# Output of a DFT surrogate for known or invented materials

Calculations on the (110) surface of LiZr3Zn in C2/m with ML-r2SCAN meta-GGA yield an electron work function of 3.46 eV.
With ML-r2SCAN meta-GGA, we obtain for a (100)-oriented Pd5CuSe surface in P4/mmm, No. 123 an electron work function of 4.78 eV.
Calculations on a (110)-oriented CeHf10MgTi4Nb2 surface in I4/mmm, No. 139 with ML-r2SCAN meta-GGA yield an electron work function of 3.90 eV.
With ML-r2SCAN meta-GGA, we obtain for a (010)-oriented W2HfSi surface in Cmmm, No. 65 an electron work function of 4.38 eV.